Rough figures, taken from calculations and perturbed at random

## beta-Ga2O3 in C2/m, C on O's site next to Ca on Ga's site
approximate DFT-HSE06 results
remark: the host may rearrange around C_O–Ca_Ga(+1)
(1+/0) thermodynamic transition level below the conduction band edge: 1.3 eV